Machine-learning estimates, not calculations

polar orthorhombic HfO2, substitutional Na on the Hf site directly beside one C atom in place of a host O atom; surrogate HSE06; complex binding energy, C_O(+6) + Na_Hf(-1) → C_O–Na_Hf(+5): 3.51 eV
α-Al2O3 [R-3c], vacancy left by a missing Al atom in the first coordination shell of Nb substituting for Al; ML-HSE06 (remark: shallow levels aren't counted); E(+1/0) − E_VBM: 1.06 eV